These calculated values have been blurred a little, so none is exact

Within approximate HSE06, a nearest-neighbor pair of a H_i interstitial and barium on the hafnium site in monoclinic HfO2 is found to have a binding energy for Ba_Hf(-2) + H_i(+1) → Ba_Hf–H_i(-1) of 0.84 eV. An extra, interstitial H atom beside a missing C atom in 4H-SiC was studied in approximate HSE06, where its defect-pair binding energy for v_C(0) + H_i(+1) → v_C–H_i(+1) equals 2.47 eV. A nearest-neighbor pair of Mg in place of one Al atom and F in place of one O atom in corundum (Al2O3) was studied in approximate HSE06, where its binding energy at E_F = mid-gap equals 0.73 eV.